Approximate values: calculated results with some random noise added.

When the (V_O–Fe_Ti) defect complex in tetragonal TiSrO3 (remark: sensitive to the host's soft mode; the perfect host can distort, which the reference lacks) is treated with approximate r2SCAN, the (+/2+) charge transition level above the VBM is about 0.67 eV.
In the approximate HSE06 description of N in place of As at the interface of In0.25Ga0.75As on GaAs(001) (1.56×10¹⁴ per cm²), the band offset shift (In0.25Ga0.75As − GaAs) is about 0.06 eV.
For reference, the approximate HSE06 max. ETS over solute jumps for diffusion of the Zr_Hf-V_Hf complex in monoclinic HfO2 (P2_1/c, charge state -4) is 2.25 eV.
The approximate r2SCAN (VASP, on a learned potential's structure, coarse mesh) number for the E_seg per defect of a Σ5(210) grain boundary in Ir with H in hole 1 and H in hole 2, in a 2-fold cell is about -0.74 eV.
The Ev(bottom layer) - Ev(top layer) that approximate r2SCAN+rVV10 with HSE06 band edges assigns to a vertical In2Se3-oct/SbI3 heterostructure of monolayers (remark: this method failed a lab check: barrier for holes) is 0.05 eV.
The max. ETS over solute jumps that approximate r2SCAN assigns to diffusion of the Au_Co-V_Co complex in hcp Co (P6_3/mmc) is 0.63 eV.
The predicted Ev(bottom layer) - Ev(top layer) for MgAl2Se4 on WSi2N4 (remark: this method failed a lab check: barrier for holes), using approximate r2SCAN+rVV10 with HSE06 band edges, is -0.5 eV.
Our approximate r2SCAN estimate of the metastable (2-/-) charge transition level above the VBM for the (C_O–Ba_Hf) defect complex in baddeleyite-type HfO2 (remark: Ba_Hf–C_O(-2) has rearranged away from the named sites; the host may rearrange around Ba_Hf–C_O(-2)) is about 1.71 eV.
In this work, the Ev(first layer) - Ev(second layer) for In0.25Al0.25Ga0.5As/InP on InP(001) at the approximate HSE06+SOC level is 0.5 eV.
